Estimates for ideal, clean interfaces

ML-r2SCAN+rVV10 gives Ru₇B₃(101̄0) (P6₃mc) on W₂C(010) (Pbcn) a work of separation of 5.2 J/m2.
ML-r2SCAN+rVV10 predicts that CoSi(111) (P2₁3) on Cs(110) (Im3̄m) has a work of separation of 1.3 J/m2.
ML-r2SCAN+rVV10 gives PtSi(011) (Pnma) on Hf₂S(0001) (P6₃/mmc) a work of separation of 4.4 J/m2.
ML-r2SCAN+rVV10 gives Ni(111) on HfN(001) (rock salt structure) (remark: this method has passed no lab check, and failed one on pairs that react) a work of separation of 3.7 J/m2.